# Neural-network predictions for materials that may not exist (not simulated directly)

When the (10-11) surface of MgSb2O6 (space group P-31m) (from the bulk band edges) is calculated with ML-hybrid DFT (HSE06), the ionization potential is 9.25 eV. When Ag$_{15}$CuTa$_{15}$NbO$_{48}$ (space group R3) (300 K) is calculated with ML-DFT (r2SCAN), the isotopically pure lattice thermal conductivity is 1.35 W/(m K). We ran ML-r2SCAN+rVV10 on the (110) surface of IrS2 (space group Pnma) and found that its ionization potential is 5.60 eV. We ran ML-hybrid DFT (HSE06) on amorphous Sb5As3Te71Se21 (remark: a learned potential made the glass) and found that its estimated gap without tail states is 1.21 eV. When amorphous Ge20Nb80 is calculated with ML-r2SCAN with HSE06's shift (remark: a learned potential made the glass; this method failed a lab check), the estimated Tauc gap is 2.82 eV. When Na$_{2}$V$_{8}$O$_{21}$ (space group C2/m) is calculated with ML-DFT (r2SCAN), the estimated band gap is 1.49 eV. When the sodium–chromium anti-site defect pair in NaLiEu$_{2}$Cr$_{4}$O$_{16}$ (space group C2/m) (charge: 0) is calculated with ML-r2SCAN+U, the energy to exchange two nearby atoms is 3.75 eV. When Sr2AgTe2Pd2 (space group P4/nmm) is calculated with ML-DFT (r2SCAN), the resistivity at 300 K is 58 μΩ cm. We ran ML-r2SCAN+rVV10 on La$_{3}$BS$_{6}$ (space group Cmc2$_{1}$) and found that its shear modulus is 25.2 GPa. We ran ML-DFT (r2SCAN) on ScCuSi (space group Pnma) and found that its estimated band gap is 0.00 eV. We ran ML-DFT (r2SCAN) on an InGeSmO$_{5}$(120) slab (space group Pnma) and found that its surface energy is 1.15 J/m2. We ran ML-hybrid DFT (HSE06) on HfZrTiNi$_{2}$Ir$_{2}$As$_{4}$ (space group Pm) and found that its estimated band gap is 0.00 eV.